Within ML-r²SCAN, V2FeN2(211) (space group Immm) is found to have a mean in-plane tensile surface stress of 2.9 N/m.
Sc2HoTe(110) (space group Cmcm) was studied in ML-r²SCAN, where its mean in-plane tensile surface stress equals 0.7 N/m.
Within ML-r²SCAN, Sn8Ni3FeSc8(101) (space group P42/nnm) is found to have a mean in-plane tensile surface stress of 1.1 N/m.
Within ML-r²SCAN+rVV10, Sb4O3(10-17) (space group R-3m) is found to have a mean in-plane tensile surface stress of 0.2 N/m.
Within ML-r²SCAN, the (110) surface of HfCoIrZn (space group F-43m) is found to have a mean in-plane tensile surface stress of 2.9 N/m.
Within ML-r²SCAN+rVV10, Mn3Ge4As(110) (space group C2/m) is found to have a mean in-plane tensile surface stress of 0.6 N/m.
Within ML-r²SCAN+U, the (110) surface of Sr2MnSi2O7 (space group P-421m) is found to have a mean in-plane tensile surface stress of 0.8 N/m.
The (211) surface of TaCo7 (space group Im-3m) was studied in ML-r²SCAN, where its mean in-plane tensile surface stress equals 2.4 N/m.